Tl₂PbBe₂F₈(02-21) surface (R-3m, rhombohedral) by ML-r2SCAN+rVV10 -> IP 7.10 eV
CuMoSbO₆(110) surface (P4₂nm, tetragonal) by ML-r2SCAN+U -> IP 6.49 eV
Na2CeN2 (P-3m1), (0001) surface by ML-DFT (r2SCAN) -> IP 1.78 eV
SrCl6F2 (P-1), (021) surface by ML-r2SCAN+rVV10 -> IP 7.12 eV
RbPuSnS₃(001) surface (P2₁/m, monoclinic) by ML-DFT (r2SCAN) -> IP 3.43 eV
GaSb(21-30) surface (P6₃mc, hexagonal) by ML-r2SCAN+rVV10 -> IP 4.65 eV
Sr3Ti2O7 (Fmm2), (100) surface by ML-DFT (r2SCAN) -> IP 4.05 eV
TlBiTiSnO₆(111) surface (F-43m, cubic) by ML-DFT (r2SCAN) -> IP 5.38 eV
MgMn₂F₆(110) surface (P4₂/mnm, tetragonal) by ML-r2SCAN+U -> IP 6.49 eV
MgIn₄HgO₈(100) surface (P2₁, monoclinic) by ML-DFT (r2SCAN) -> IP 6.10 eV
AlTaO₄(011) surface (P2/c, monoclinic) by ML-DFT (r2SCAN) -> IP 7.13 eV
MgBe₂(NH₃)₂F₆(01-11) surface (P-3, trigonal) by ML-r2SCAN+rVV10 -> IP 7.91 eV